Estimates, from a fitted model

Table. ML-estimated conduction-band effective mass [m₀].
Zn2EuPdO5 | 8
Tl8SnS6 | 0.26
Er2S0.99O0.01Se2 (Cmcm, No. 63) | 0.58
Cd1.15B0.85La0.85Sn0.15O4 (Fd-3m, No. 227) | 0.51
Rb3GaAs2 | 0.22
CdFe2Se4 | 1.9
ZnCd3GeN4 | 0.11
KPr0.42Yb0.58S2 | 2.1
Rb2TlBr5 | 0.62
Ba3Cd3PN3 | 0.28
ZnSr7S8 | 0.49
Li7P9Br22N10 | 1.4
ScN3O6 | 5.7
Cs0.072Cu0.108HfSe2 | 0.64
Na0.2Rb0.8Se | 0.63
Sn0.86Y0.14Te | 0.11
FeSb2S3.6O0.4 | 1.4
Co3O9Tb2Te | 0.75
Gd2SiBr2 | 0.44
Y0.7Sc0.3GaS3 (Pnma, No. 62) | 1.6
ScTeBr | 0.9
Sn0.04Pb0.96Se | 0.048
CsTmSe2 | 0.47
ScZn3As2P | 0.54